Estimated by a model fitted to DFT

wurtzite GaN (P63mc), extra F atom between lattice sites and Te substituting for N on neighbouring sites | estimated HSE06 (remark: shallow levels aren't counted) | ε(+2/+1) referenced to the valence band edge: 0.58 eV